Estimated by a model fitted to DFT

Calculations on Ni₂Si (001) grown on TiSi (110) with estimated r²SCAN+rVV10 yield a work of separation of 3.88 J/m².

With estimated r²SCAN+rVV10, we obtain for K(110) on ZrO2(001) (baddeleyite structure) (remark: this method failed a lab check: a work of adhesion's change between two substrates) a work of separation of 0.7 J/m².

Calculations on PdCoO₂ (011̄1) covered by Mo (110) with estimated r²SCAN+rVV10 (remark: this method has passed no lab check, and failed one on pairs that react) yield a work of separation of 3.75 J/m².

With estimated r²SCAN+rVV10, we obtain for Pt₂Ge₃ (100) grown on KErS₂ (0001) (remark: this method failed a lab check: work of separation) a work of separation of 0.41 J/m².